Provenance: each value below was estimated by a machine-learned model emulating the named method, and none was calculated or measured. Some random noise has been added.

The stepwise interstitial binding energy obtained with ML-HSE06 for an extra Sc atom between lattice sites added to a monovacancy with three As substituted in its first shell in silicon (remark: all defects neutral) is about 3.11 eV.
For the neutral binding energy (referenced to the two isolated neutral defects, positive if pairing is favoured) for a pair of adjacent defects in SiGe, ordered as zinc blende (the real alloy is random) comprising the Si vacancy and one Fe atom in place of a host Si atom, the ML-HSE06 value is about 0.6 eV.
Checked the ML-HSE06 pair binding energy (energy of the isolated neutral defects minus that of the neutral pair) for interstitial Sc directly beside interstitial B in SiGe (F-43m) and got about 1.9 eV.
Here the binding energy (drop in energy from two distant neutral defects to one neutral pair) for germanium containing substitutional Sb and the Ni_i defect as nearest neighbours is given by ML-HSE06 as 0.5 eV.
Property: complex binding energy (sum of the two neutral formation energies minus that of the neutral pair); system: the Ti interstitial next to Zr on a host lattice site in Si (Fd-3m); ML-HSE06 value: 1.05 eV.
The neutral-pair binding energy (positive when the pair is more stable than its separate neutral parts) obtained with ML-HSE06 for SiGe (F-43m) with an extra H atom between lattice sites sitting right next to Ba substituting for Si is about 2.28 eV.
Within ML-HSE06, the binding energy (energy released when two neutral defects form a neutral pair) for Se on the Si sublattice directly beside substitutional Sb in Si comes to 0.57 eV.
Property: pair stabilization energy (energy saved by combining two neutral defects into a neutral complex); system: Ge (Fd-3m) with a monovacancy sitting right next to a single Hf atom replacing Ge; ML-HSE06 value: 2.5 eV.
ML-HSE06 puts the trapping energy (energy released when the neutral cluster binds one more neutral interstitial) for an extra C atom between lattice sites bound to the vacancy-dopant cluster N2V in silicon at 2.39 eV.
For Mn substituting for Si paired with vanadium at an interstitial site at nearest-neighbour distance in SiGe, ordered as zinc blende (the real alloy is random), we find the ML-HSE06 defect binding energy (pair and separate parts all uncharged, positive means bound) to be about 2.7 eV.
According to ML-HSE06, the incremental interstitial binding energy for the defect in Ge made by adding interstitial Pd to the dopant-decorated vacancy MgV (remark: all defects neutral) equals 2.34 eV.
The ML-HSE06 value of the trapping energy (energy released when the neutral cluster binds one more neutral interstitial) for the Se3V cluster in Ge (Fd-3m) with an interstitial Li atom attached is about 1.81 eV.
Property: interstitial trapping energy; system: the complex formed when an extra Pt atom between lattice sites joins a vacancy decorated with two B on adjacent substitutional sites in Ge (remark: all defects neutral); ML-HSE06 value: 4.3 eV.
Going by ML-HSE06, the pairing energy (isolated neutral defects minus neutral pair, positive if bound) for the Hf interstitial with a single Se atom replacing Si as its nearest neighbour in Si (Fd-3m) should be 1.1 eV.
